Values estimated by a neural network for known or invented materials

According to ML-r2SCAN meta-GGA, the (100) surface of Fe5Ga3 (Im-3m) has a specific surface energy of 1.75 J/m^2.

According to ML-r2SCAN meta-GGA, orthorhombic Sr2Fe4GeAs3(001) (No. 38) has a specific surface energy of 0.80 J/m^2.

According to ML-r2SCAN+rVV10, orthorhombic Li2AsTe2(010) (No. 19) has a specific surface energy of 0.33 J/m^2.

At the ML-r2SCAN+rVV10 level, the (010) surface plane of orthorhombic magnesium rhodium oxide (Mg2Rh2O5) (No. 35) shows a specific surface energy of 1.83 J/m^2.

At the ML-r2SCAN meta-GGA level, monoclinic K4Na2Np3Ni6Se12(001) (No. 11) shows a specific surface energy of 0.28 J/m^2.

At the ML-r2SCAN meta-GGA level, triclinic La3Sm3ScCuSi8(21-1) (No. 1) shows a specific surface energy of 1.08 J/m^2.

According to ML-r2SCAN meta-GGA, the (010) surface of LaTiO3 (Pnma) has a specific surface energy of 1.37 J/m^2.

At the ML-r2SCAN meta-GGA level, the (011) surface plane of orthorhombic Ca9Y3Mg14 intermetallic (No. 71) shows a specific surface energy of 0.72 J/m^2.

According to ML-r2SCAN+rVV10, orthorhombic SrAu2GeSe4(001) (No. 23) has a specific surface energy of 0.31 J/m^2.

According to ML-r2SCAN meta-GGA, the (001) surface plane of tetragonal Pd2AgAu intermetallic (No. 123) has a specific surface energy of 1.39 J/m^2.

At the ML-r2SCAN meta-GGA level, the (111) surface plane of tetragonal Sc2ZrSn intermetallic (No. 123) shows a specific surface energy of 1.25 J/m^2.

According to ML-r2SCAN meta-GGA, cubic Ra2CTiO6(111) (No. 225) has a specific surface energy of 0.68 J/m^2.

According to ML-r2SCAN+rVV10, the (011) surface of GeWO4 (P21/c) has a specific surface energy of 0.87 J/m^2.

According to ML-r2SCAN meta-GGA, tetragonal LiSrAgGeSe4(101) (No. 82) has a specific surface energy of 0.42 J/m^2.

According to ML-r2SCAN+rVV10, orthorhombic CaCs2GeTe4(001) (No. 23) has a specific surface energy of 0.25 J/m^2.

At the ML-r2SCAN+rVV10 level, the (110) surface plane of monoclinic potassium titanium oxide (K2TiO3) (No. 9) shows a specific surface energy of 0.56 J/m^2.

According to ML-r2SCAN+rVV10, monoclinic La(NO2)(NO3)4(100) (No. 14) has a specific surface energy of 0.21 J/m^2.

According to ML-r2SCAN+rVV10, orthorhombic La5As4Te(105) (No. 71) has a specific surface energy of 0.76 J/m^2.

According to ML-r2SCAN meta-GGA, orthorhombic Zr6ON5(131) (No. 36) has a specific surface energy of 1.85 J/m^2.

According to ML-r2SCAN meta-GGA, the (100) surface plane of orthorhombic lanthanum yttrium scandium sulfide (La2YScS4) (No. 38) has a specific surface energy of 0.78 J/m^2.

At the ML-r2SCAN meta-GGA level, the (01-13) surface plane of trigonal titanium zinc oxide (TiZn2O9) (No. 156) shows a specific surface energy of 0.55 J/m^2.

According to ML-r2SCAN meta-GGA, the (110) surface plane of cubic Sr2TcRu intermetallic (No. 225) has a specific surface energy of 0.47 J/m^2.

At the ML-r2SCAN meta-GGA level, the (105) surface plane of orthorhombic potassium strontium niobium oxide (KSr2NbO5) (No. 71) shows a specific surface energy of 0.75 J/m^2.

At the ML-r2SCAN meta-GGA level, the (100) surface plane of cubic protactinium antimonide (Pa3Sb4) (No. 220) shows a specific surface energy of 1.00 J/m^2.